These calculated values have been blurred a little, so none is exact.

Question: For a tetragonal LaCuOS(101)/trigonal SrMg<sub>2</sub>Sb<sub>2</sub>(0001) heterostructure, what is the conduction-band edge of the film above that of the substrate in approximate r2SCAN+rVV10 with HSE06 band edges? Answer: 1.02 eV.
Note that the approximate HSE06 migration barrier for 3D percolation for Sb diffusing interstitially in TiO<sub>2</sub> (I4<sub>1</sub>/amd, No. 141, anatase, q = +5) (remark: In r2SCAN a form with the displaced host atom further from the guest, or the host further rearranged, lies up to 0.4 eV below the lowest compact form) is about 2.35 eV.
Using approximate HSE06, we find that the trap level E<sub>t</sub> − E<sub>v</sub> (-2/-3) for the (Nb<sub>Hf</sub>–O<sub>i</sub>) defect complex in monoclinic HfO<sub>2</sub> (remark: the host may rearrange around Nb_Hf–O_i(-3)) is about 4.62 eV.
The approximate r²SCAN migration barrier for 3D percolation for Sb migration by the interstitial mechanism in Sc2O3 (Ia-3, bixbyite, charge +5) (remark: r2SCAN's barrier changed by +0.54 eV from the smaller supercell to the larger, so it may not be converged in the cell's size) is about 3.43 eV.
The conduction-band edge of the second layer above that of the first layer that approximate HSE06+SOC assigns to an In<sub>0.375</sub>Al<sub>0.625</sub>As<sub>0.9375</sub>P<sub>0.0625</sub>/In<sub>0.625</sub>Al<sub>0.375</sub>As<sub>0.6875</sub>P<sub>0.3125</sub> heterostructure, strained to InP (001) is -0.22 eV.
The approximate r2SCAN+rVV10 with HSE06 band edges prediction for the conduction-band edge of the film above that of the substrate of a cubic ZnS(110)/SiC(110) (F-43m) heterostructure is 0.97 eV.
